Estimates for ideal, clean interfaces

film of HfH2(101) (I4/mmm) on SrSiO3(11-1) (C2/c) by ML-estimated r2SCAN+rVV10 (remark: this method failed a lab check: work of separation) -> work of separation (WoS) 0.83 J/m²